Estimates, from a fitted model

For each compound: ML-estimated polycrystalline bulk modulus [gigapascals]; ML-estimated highest zone-center phonon frequency [cm^-1]
orthorhombic Li1.02MnO1.98S0.02 (space group Pmmn) is 110, 706
ordered TiSn0.5Si0.5 is 119, 418
Sm2MgFe2O7 is 173, 678
Ce3Ni8Ge7 is 116, 275
BeSb0.3As0.7 is 81, 527
Zn2C3N is 67, 1796
Al0.22Fe0.78O2H is 149, 1857
Ca0.08Zn0.92O is 132, 587
Sn0.05In0.95 is 41.2, 119
NaLaSe2O8 is 68, 903
BiTeI0.9Cl0.1 is 20.9, 166
Na2MnPRbO3F4 is 49.9, 1007
OsPbO3 is 188, 587
ZrN5 is 49.5, 2133
CaPPd is 89, 343
KCaMg2Cl7 is 24.2, 367
LiNbBr6 is 12.6, 303
Lu4Se7 is 57, 199
LuCo2Pb is 117, 212
Nd5Zn2AsO12 is 127, 763
Ir0.74Re0.26 is 362, 180
Cs6Ba3Mg2Al3H25 is 22.0, 1436
Mg1.5Fe1.5O4 is 173, 668
Co0.13Ir0.87O2 is 284, 782
Zr6AlSiN4 is 188, 552
hexagonal ordered ZrSn0.5Si0.5 (space group P63/mmc) is 120, 380
FeTiO4 is 160, 772
Cu6Ge2OsC2 is 146, 647
ordered Ba0.5Sr0.5CO3 is 54, 1536
rhombohedral Rb2Sr(CO3)2 (space group R-3m) is 38.9, 1414
LaVH4Se6 is 23.9, 1740
Os0.9Ge0.1Se2 is 105, 298